Estimates, from a fitted model

Columns: ML-estimated thermal conductivity [W/(m K)]; ML-estimated Debye temperature [K]; ML-estimated bulk modulus [GPa]; ML-estimated indentation hardness [GPa]; ML-estimated melting temperature [K]
Na7Al2.82Fe0.18O8: 2.99 490 68 4.03 1356
CrBiSeO: 5.4 200 71 2.72 1268
CaSiAs2: 5.0 270 55 5.3 1413
Li3N0.85C0.15: 5.5 660 46.1 4.06 1042
Cs2BaSn3Se8 (P212121): 0.399 150 16.4 1.41 958
cubic Hf3Ni2.4Ru0.6Sb4 (I-43d): 2.53 300 127 7.3 1765
ErSbSe2O: 1.52 210 63 2.29 1329
Ho3Al5O12: 9.3 640 190 15.1 2259
In5S8: 2.56 250 60 2.41 1322
CdS0.96Se0.04: 7.9 220 60 1.15 1626
rhombohedral TlNdS2 (R-3m): 1.26 200 44.5 1.67 1543
TlCu2Na2O7: 2.57 280 49.3 2.75 867
YNbGe3O7: 1.74 340 61 5.3 1238
NRhSb: 14.8 410 175 9.9 1376
CeOSbS2: 0.91 260 68 2.63 1413
Si5Mg6C2: 12.9 520 76 5.7 1273
EuMg3Hf3CO12: 2.80 460 154 8.8 1962
Cu3TiS3.88Se0.12: 3.35 310 52 3.21 1304
Pd(TbSe2)2: 1.52 220 72 2.86 1618
NaSbO2 (sodium antimonite): 2.82 290 35.7 2.35 951
Nb2ZnS6: 3.15 280 44.9 2.62 1368
LiCa3ErNb6O20: 1.37 470 126 7.0 1710
NbSe0.8S1.2: 7.5 250 49.7 3.37 1468
ZrNi2Ge2: 28.0 350 154 4.77 1699
NdPtSb: 2.11 240 111 4.57 1859
Ir2Se3 (iridium(III) selenide): 6.8 280 133 5.9 1604
ScMoO4Br: 2.88 300 47.9 3.78 1437
KBiTe2: 0.78 170 28.4 0.73 1030
Nd3Se2Br3O7: 1.30 250 51 2.36 1247
HfSiO: 23.9 500 200 11.9 2217
CsAg2Cl3: 0.194 120 15.8 0.379 600
TiAg3F7: 0.56 190 45.6 1.82 736